Machine-learning estimates for real and hypothetical materials (not simulated directly).

We ran an ML model of a dielectric-dependent hybrid+SOC on the La$_{0.5}$Bi$_{0.5}$InO$_{3}$/PbHfO$_{3}$ interface on SrHfO$_{3}$(001) (remark: this method failed a lab check) and found that its conduction band lineup (PbHfO$_{3}$ measured from La$_{0.5}$Bi$_{0.5}$InO$_{3}$) is -0.36 eV.
When the (010) Ca$_{2}$PtSnO$_{6}$ surface (P2$_{1}$/c) is calculated with ML-r2SCAN+U, the surface energy per unit area is 1.66 J/m2.
We ran ML-r2SCAN+rVV10 on Ac$_{3}$BS$_{6}$ (Cmc2$_{1}$) and found that its average LTC at 300 K excluding isotope scattering, from r2SCAN Boltzmann transport calculations is 2.37 W/(m·K).
When Ta$_{4}$V$_{2}$C$_{3}$As$_{3}$ (Cc) is calculated with ML-DFT-r2SCAN, the formation energy from the elements is -0.65 eV per atom.
When amorphous Ge$_{0.45}$Se$_{0.26}$Te$_{0.22}$Sb$_{0.07}$ is calculated with ML-r2SCAN+rVV10 (remark: a learned potential made the glass), the density ρ is 5.21 g/cc.
We ran ML-DFT-HSE06 on the (10-1) surface of Ca3UO6 (P21/c) (from the bulk band edges) and found that its IP is 6.96 eV.
We ran ML-RPBE on the (100) Cu$_{2}$HgSbTe$_{2}$S$_{2}$ surface (C2) and found that its RPBE ΔE$_{ads}$(*C) is 4.28 eV.
We ran ML-r2SCAN with HSE06's shift on amorphous Ba$_{0.89}$Ta$_{0.11}$O$_{x}$ (remark: a learned potential made the glass; this method failed a lab check) and found that its estimated Tauc gap is 3.89 eV.
When Cs$_{2}$AlHF$_{4}$ (Pnma) is calculated with ML-DFT-r2SCAN, the estimated band gap E$_{g}$ is 6.13 eV.
When Mg$_{3}$Ti$_{4}$Zn$_{3}$O$_{14}$ (Cmc2$_{1}$) is calculated with ML-DFT-r2SCAN, the average LTC at 300 K excluding isotope scattering, from r2SCAN Boltzmann transport calculations is 4.0 W/(m·K).
When a Va$_\text{O}$ center in SrLa$_{2}$O$_{4}$ (Fd-3m) is calculated with ML-DFT-HSE06 (remark: further charges may be stable), the ε(+/0) − E$_{v}$ is 4.15 eV.
When a-SiO$_{2}$/(Sn,Sr)O$_{x}$/a-HfO$_{2}$ (Sn:Sr = 75:25 in the interlayer) is calculated with ML-DFT-r2SCAN (remark: a learned potential made the glass; this method failed a lab check; the HfO2 is largely crystalline), the shift in threshold voltage is -0.348 V.
We ran an ML model of the study of a defect (r2SCAN, against HSE06's band edges) on a N$_\text{i}$ center in silicon carbide (SiC) (F-43m) (remark: further charges may be stable) and found that its ΔH$_{f}$ of the defect at E$_{F}$ = E$_{VBM}$ + E$_{g}$/2 in its most favorable growth limit is 6.11 eV.
We ran ML-r2SCAN+rVV10 on Zr3O7 (P-1) and found that its formation energy from the elements is -3.36 eV per atom.
When a Ga$_\text{P}$ center in PSbO$_{4}$ (Pna2$_{1}$) is calculated with ML-DFT-HSE06 (remark: further charges may be stable), the ε(0/-) − E$_{v}$ is 1.20 eV.
We ran ML-r2SCAN+rVV10 on amorphous Hf56Zn29Zr15 oxide (remark: a learned potential made the glass) and found that its density ρ is 8.06 g/cc.
When Rb$_{2}$KFeCl$_{6}$ (Fm-3m) is calculated with ML-r2SCAN+U+rVV10 and HSE06, the high-frequency dielectric constant is 2.75.
When amorphous Ga10Ge11Se79 is calculated with an ML model of a learned potential, the density ρ is 4.17 g/cc.
We ran ML-DFT-r2SCAN on the (011) ordered Ca$_{3}$Sb$_{1.5}$P$_{0.5}$ surface (P2$_{1}$/c) and found that its surface energy per unit area is 0.63 J/m2.
We ran ML-DFT-HSE06 on yttrium indium oxide (YInO$_{3}$) (P-1) and found that its high-frequency dielectric constant is 3.78.
We ran ML-DFT-r2SCAN on Tl$_{2}$PO$_{3}$ (Pbca) and found that its high-frequency dielectric constant is 4.22.
When Mo$_{2}$B on top of diamond(001) is calculated with ML-DFT-r2SCAN, the interface energy E$_{int}$ is 4.31 J/m2.
When amorphous Sc0.5Si0.5O1.07N0.46 on 4H-SiC is calculated with ML-r2SCAN with hybrid band edges (remark: a learned potential made the glass; this method failed a lab check), the ΔE$_{c}$ (barrier for electrons) is 1.31 eV.
We ran ML-DFT-r2SCAN on paired Nb-on-Rh and Rh-on-Nb antisites in Nb$_{3}$RhSe$_{6}$ (P6$_{3}$22) (charge: 0) and found that its ΔE for site exchange of a nearby atom pair is 1.51 eV.